Values estimated by a neural network for real and hypothetical materials (not calculations)

Within ML-r²SCAN, the hafnium dihydride/boron arsenide (001) interface is found to have an energy per unit interface area of 0.96 J m-2.

The (1 1 2) face of Au3CoAl4 (space group P4/mmm) was studied in an ML model of the study of adsorption in HSE06 (starting from r2SCAN's structures), where its DFT-HSE06 adsorption energy of atomic carbon equals 3.26 eV.

monolayer BiOI on Ir(100) was studied in ML-r2SCAN+rVV10 with HSE06 band edges (remark: this method failed a lab check), where its φBn equals -0.34 eV.

Within ML-r²SCAN, Ni9Au (space group Cmmm) is found to have a bulk modulus B0 of 202 GPa.

trigonal cadmium metaarsenate (10-10) on a cubic indium oxide (100) substrate was studied in ML-r2SCAN+rVV10 with HSE06 band edges, where its valence band offset of CdAs2O6 with respect to In2O3 equals -1.31 eV.

amorphous Si48Ta34Sc18 oxide was studied in ML-HSE (remark: a learned potential made the glass), where its estimated band gap Eg including band-tail states equals 5.13 eV.

Within ML-r2SCAN+rVV10, the (1 0 0) face of FeSeS (space group P2_13) is found to have a specific surface energy of 1.15 J m-2.

copper(111) on magnesium oxide (001) was studied in ML-r2SCAN+rVV10 with HSE06 band edges, where its φBn equals 3.74 eV.